Values estimated by a neural network for possibly hypothetical materials (not first-principles results).

ML-HSE06 + spin-orbit coupling run on GaAs₀.₃₁₂₅Sb₀.₆₈₇₅/Hg₀.₁₂₅Mg₀.₈₇₅S₀.₂₅Se₀.₄₃₇₅Te₀.₃₁₂₅ grown on ZnTe(001) (remark: this method failed a lab check) finished: band offset CBM(Hg₀.₁₂₅Mg₀.₈₇₅S₀.₂₅Se₀.₄₃₇₅Te₀.₃₁₂₅) − CBM(GaAs₀.₃₁₂₅Sb₀.₆₈₇₅) = 0.34 eV
ML-HSE06 + spin-orbit coupling run on In₀.₁₈₇₅Ga₀.₈₁₂₅Sb/In₀.₅Al₀.₃₁₂₅Ga₀.₁₈₇₅As grown on InAs₀.₅₆₂₅P₀.₄₃₇₅(001) (remark: this method failed a lab check) finished: band offset CBM(In₀.₅Al₀.₃₁₂₅Ga₀.₁₈₇₅As) − CBM(In₀.₁₈₇₅Ga₀.₈₁₂₅Sb) = -0.47 eV
ML-HSE06 + spin-orbit coupling run on Ge₀.₉₆₈₇₅Sn₀.₀₃₁₂₅/In₀.₃₇₅Ga₀.₆₂₅As₀.₅₆₂₅P₀.₄₃₇₅ grown on Si₀.₂₈₁₂₅Ge₀.₇₁₈₇₅(110) (remark: this method failed a lab check) finished: band offset CBM(In₀.₃₇₅Ga₀.₆₂₅As₀.₅₆₂₅P₀.₄₃₇₅) − CBM(Ge₀.₉₆₈₇₅Sn₀.₀₃₁₂₅) = 0.06 eV
ML-HSE06 + spin-orbit coupling run on Ge0.90625Sn0.09375/Al0.875Ga0.125As on In0.6875Al0.3125P(110) (remark: this method failed a lab check) finished: band offset CBM(Al₀.₈₇₅Ga₀.₁₂₅As) − CBM(Ge₀.₉₀₆₂₅Sn₀.₀₉₃₇₅) = 0.43 eV
ML-HSE06 + spin-orbit coupling run on InAs₀.₁₂₅P₀.₈₇₅/AlAs₀.₁₂₅P₀.₂₅Sb₀.₆₂₅ grown on Cd₀.₀₆₂₅Mg₀.₉₃₇₅Se(110) (remark: this method failed a lab check) finished: band offset CBM(AlAs₀.₁₂₅P₀.₂₅Sb₀.₆₂₅) − CBM(InAs₀.₁₂₅P₀.₈₇₅) = 0.64 eV
ML-HSE06 + spin-orbit coupling run on ZnSe/Al0.5Ga0.5As0.5Sb0.5 on GaSb(110) (remark: this method failed a lab check) finished: band offset CBM(Al₀.₅Ga₀.₅As₀.₅Sb₀.₅) − CBM(ZnSe) = 0.52 eV
ML-HSE06 + spin-orbit coupling run on GaAs₀.₈₇₅Sb₀.₁₂₅/GaP₀.₄₃₇₅Sb₀.₅₆₂₅ grown on InP(001) (remark: this method failed a lab check) finished: band offset CBM(GaP₀.₄₃₇₅Sb₀.₅₆₂₅) − CBM(GaAs₀.₈₇₅Sb₀.₁₂₅) = 0.53 eV
ML-HSE06 + spin-orbit coupling run on Si0.96875Ge0.03125/Si0.625Ge0.375 on Sn(001) (remark: this method failed a lab check) finished: band offset CBM(Si₀.₆₂₅Ge₀.₃₇₅) − CBM(Si₀.₉₆₈₇₅Ge₀.₀₃₁₂₅) = 0.22 eV
ML-HSE06 + spin-orbit coupling run on Hg₀.₂₅Mg₀.₇₅S₀.₆₈₇₅Te₀.₃₁₂₅/Cd₀.₁₂₅Mg₀.₈₇₅Se grown on InAs(110) (remark: this method failed a lab check) finished: band offset CBM(Cd₀.₁₂₅Mg₀.₈₇₅Se) − CBM(Hg₀.₂₅Mg₀.₇₅S₀.₆₈₇₅Te₀.₃₁₂₅) = 0.57 eV
ML-HSE06 + spin-orbit coupling run on In0.1875Ga0.8125As0.625Sb0.375/CdSe on In0.7Al0.3As(001) (remark: this method failed a lab check) finished: band offset CBM(CdSe) − CBM(In₀.₁₈₇₅Ga₀.₈₁₂₅As₀.₆₂₅Sb₀.₃₇₅) = -0.24 eV
ML-HSE06 + spin-orbit coupling run on Mg₀.₁₂₅Zn₀.₈₇₅O/AlN grown on GaN(0001) (remark: this method failed a lab check) finished: band offset CBM(AlN) − CBM(Mg₀.₁₂₅Zn₀.₈₇₅O) = 1.55 eV
ML-HSE06 + spin-orbit coupling run on Al0.8125Ga0.1875As/In0.25Al0.75As on InP(001) (remark: this method failed a lab check) finished: band offset CBM(In₀.₂₅Al₀.₇₅As) − CBM(Al₀.₈₁₂₅Ga₀.₁₈₇₅As) = 0.13 eV